Estimates, from a fitted model

For each compound: ML-estimated transverse sound velocity [m/s]; ML-estimated fusion temperature [K]
Ca3CsF7: 2800 1400
Ti2CTe: 3600 2300
InHg2AgSe4: 1400 1100
Cu5Mn6Ge: 2800 1300
Cd5N2: 2000 860
BaH2S2: 1800 820
strontium orthogermanate (Sr2GeO4): 3000 2100
MnSrCaP2O8: 3300 1500